ML estimates for known or invented materials (not calculations)

compound  functional  remark  Schottky barrier Φ<sub>n</sub> [eV]
monolayer PtS<sub>2</sub>/Rh(110) interface  ML-r2SCAN+rVV10 with HSE06 band edges  this method failed a lab check  1.3
monolayer α-In<sub>2</sub>Se<sub>3</sub> (octahedral In down)/Pd(111) interface  ML-r2SCAN+rVV10 with HSE06 band edges  this method failed a lab check  -0.2
monolayer Sb<sub>2</sub>Te<sub>3</sub>/TiC(100) interface  ML-r2SCAN+rVV10 with HSE06 band edges  this method failed a lab check  0.0
monolayer arsenene/TaN(100) interface  ML-r2SCAN+rVV10 with HSE06 band edges  this method failed a lab check  0.6